Estimates, from a fitted model

Each compound, then its ML-estimated bulk modulus B [GPa]
CaTi₄Ni₃O₁₂ = 210
Ag₂CMo₃ = 200
AuO₃Sm = 130
Ta₆LuSn₆ = 140
La₃GdO₆ = 120
hexagonal MnNbBrHf [#194] = 100
Cd₂Bi₃ = 40
P2S3 = 14
triclinic Cl₂FeMgO₇ [#2] = 36
W₄Os = 350
PrNi₄Sb₁₂ = 90
Ca₂.₀₈Mg₀.₉₈₇Fe₀.₀₁Mn₀.₀₀₂C₀.₉₂₁O₆ = 100
LaBSe₃ = 49
Ta₀.₃₅Co₀.₆₅O₂ = 200
Ni₇Se₃ = 130
Ge5O4S = 38
Zn0.74Fe0.1656Ca0.0144Mg0.08Al2O4 = 210
NiIr(OH)₆ = 62
Ga₃ReI = 46
Yb₄Mo₄N₁₁ = 190
BaTi0.96V0.04O3 [R3m] = 120
La0.3Ca0.7MnO3 = 180
BaBrO₂Y = 67
TmRhGe₃ = 110
Cr3Si5Au3S12 = 39
Nb₂TiIr = 220
YB2Rh2C = 210
CaSi₂NiS₆ = 46
TaN₀.₈₁I₀.₀₀₅₂O₀.₁₂₄₈ = 300
Ni2FeH6 = 130
CaZn(CO₃)₂ = 100
LaAlS₃ = 80